The following values are all machine-learning estimates of the named functional's results, rather than calculations or measurements. Some random noise has been added.

This section concerns the Pd(001)/SnO2(101) (rutile structure) stack with H at 0.70 monolayer coverage between the layers (remark: this method failed a lab check: a work of adhesion's change between two substrates), whose relaxed separation energy per unit area in surrogate r2SCAN+rVV10 is 1.36 J/m².
Note on Li(110) on HfC(110) (rock salt structure) with 10.4 H atoms per square nanometre trapped beneath the film (remark: this method has passed no lab check, and failed one on pairs that react): relaxed work of separation (cost per unit area of detaching the film, with the impurity on the more favourable face) with surrogate r2SCAN+rVV10 is 2.2 J/m2.
Evaluating the impurity-modified work of separation for Cr(110) bonded to Zr-ended 211 MAX-type Zr2SnC(0001) with an amount of O equivalent to 0.81 ML in between (remark: this method has passed no lab check, and failed one on pairs that react) with surrogate r2SCAN+rVV10 gives about 2.7 J/m2.
Based on surrogate r2SCAN+rVV10, the relaxed work of separation (impurity left on the energetically preferred surface) for a film of Al(111) on Nb-ended NbB2(0001) (aluminium diboride structure) with 5.2 Cr atoms per square nanometre at the interface (remark: this method has passed no lab check, and failed one on pairs that react) is estimated at 4.1 J/m².
The short answer is that the surrogate r2SCAN+rVV10 relaxed film-substrate work of separation for the NiAl(110)-on-bixbyite-type Sc2O3(110) interface carrying F impurities at 5.9e14 cm⁻² (remark: this method failed a lab check: a work of adhesion's change between two substrates) is 1.0 J/m2.
At the surrogate r2SCAN level, the impurity-modified work of separation for a layer of Ir(111) on a substrate of rock salt-type KCl(001) with S impurities at 3.1e14 cm⁻² sandwiched between them (remark: not checked against measurements) is 0.1 J/m².
For the interface between Ag(111) and Ti5Si3(10-10) (Mn5Si3 structure) containing a sheet density of 1.2e15 F atoms per cm² (remark: not checked against measurements), the relaxed separation work (lower of the values for leaving the impurity on the film or on the substrate) at the surrogate r2SCAN level of theory is 0.2 J/m².
According to surrogate r2SCAN, the film-substrate work of separation (including relaxation, with the impurity remaining on the surface where it is more stable) for Sc(0001) bonded to VB(111) (CrB structure) with 6.9 atoms of B per square nanometre in between (remark: not checked against measurements) equals 3.81 J/m2.
The interfacial work of separation obtained with surrogate r2SCAN for Co(0001)/ThO2(111) (fluorite structure) with B impurities at 6.3e14 cm⁻² between film and substrate (remark: not checked against measurements) is about 1.79 J/m².
Note that the surrogate r2SCAN+rVV10 relaxed film-substrate work of separation for an interface holding an amount of Mn equivalent to 1/3 ML between Zn(0001) and YF3(010) (β-YF3 structure) (remark: this method failed a lab check: a work of adhesion's change between two substrates) is about 0.3 J/m2.
Note on an overlayer of Sc(0001) on In2O3(110) (bixbyite structure) with an amount of S equivalent to 0.93 ML at the buried interface (remark: not checked against measurements): relaxed work of adhesion with surrogate r2SCAN is 5.1 J/m2.
Going by surrogate r2SCAN, the relaxed separation work for the interface between In(101) and C49-type ZrSi2(001) containing Al impurities at 8.2e14 cm⁻² (remark: not checked against measurements) should be 1.1 J/m².
For V(110)/TeO2(101) (paratellurite structure) with 5.8e14 atoms/cm² of Mn between film and substrate (remark: this method failed a lab check: a work of adhesion's change between two substrates), the interfacial work of separation expected from surrogate r2SCAN+rVV10 is 4.36 J/m2.
When Au(001) bonded to bixbyite-type In2O3(110) with 1.1e15 Mg atoms per square centimetre in between (remark: this method failed a lab check: a work of adhesion's change between two substrates) is treated with surrogate r2SCAN+rVV10, the work of separation is about 2.4 J/m2.
